Crystal; Functional; Remark; Work of separation (WoS) [J/m^2]
TaN(10-10) (P-6m2)/AlSb(110); ML-r2SCAN+rVV10; this method failed a lab check; 0.85
Ti5Si3(10-10)/In2Si2O7(010); ML-r2SCAN+rVV10; this method failed a lab check; 3.46